compound & theory & remark & work of separation [J/m²] \\
\hline
Fm-3m Na2S(110) on Fm-3m PbSe(100) & ML-r2SCAN+rVV10 & this method failed a lab check & 0.5 \\
tetragonal BiOI(001)/tetragonal BiOF(001) interface & ML-r2SCAN+rVV10 & this method failed a lab check & 0.3 \\
hexagonal Er(0001)/tetragonal Nb$_{4}$O$_{5}$(101) interface & ML-r2SCAN+rVV10 & this method failed a lab check & 3.2 \\
cubic Mg$_{3}$P$_{2}$(100)/cubic GaAs(110) interface & ML-r2SCAN+rVV10 & this method failed a lab check & 1.1 \\
tetragonal KN$_{3}$(100)/orthorhombic Ba$_{2}$ZnBi$_{2}$(010) interface & ML-r2SCAN+rVV10 & this method failed a lab check & 0.4 \\
tetragonal Ga$_{2}$AsP(100) [zincblende (110)]/cubic GaP(110) interface & ML-r2SCAN+rVV10 & this method failed a lab check & 2.1 \\
tetragonal Y$_{2}$Ge$_{2}$O$_{7}$(100)/hexagonal BN(0001) interface & ML-r2SCAN+rVV10 & this method failed a lab check & 0.3 \\
Fm-3m NaBr(110) on Pbcm PbO(100) & ML-r2SCAN+rVV10 & this method failed a lab check & 0.2 \\
P21/c Pb2O3(100) on F-43m CdSe(110) & ML-r2SCAN+rVV10 & this method failed a lab check & 0.6 \\
tetragonal BaO$_{2}$(001)/cubic Ag(100) interface & ML-r2SCAN+rVV10 & this method failed a lab check & 0.8 \\
F-43m ZnS(110) on C2/m Ni3Sn4(001), fit 2 & ML-r2SCAN+rVV10 & this method failed a lab check & 0.8 \\
orthorhombic Ba$_{5}$Sb$_{4}$(100)/rhombohedral Sr$_{2}$NI(10$\bar{1}$4) interface & ML-r2SCAN+rVV10 & this method failed a lab check & 0.6 \\
rhombohedral KLuS$_{2}$(0001)/monoclinic As$_{2}$Te$_{3}$(100) interface & ML-r2SCAN+rVV10 & this method failed a lab check & 0.3 \\
orthorhombic PdF$_{4}$(010)/triclinic HfZrO$_{4}$(001) [baddeleyite (001)] interface & ML-r2SCAN+rVV10 & this method failed a lab check & 1.5 \\
hexagonal C(0001)/LaAl$_{3}$N$_{4}$(010) [Cm] [wurtzite (11-20)] interface & ML-r2SCAN+rVV10 & this method failed a lab check & 0.4 \\
cubic Cr$_{3}$Si(110)/cubic GaAs(111)B interface, coincidence cell 2 & ML-r2SCAN+rVV10 & this method failed a lab check & 3.7 \\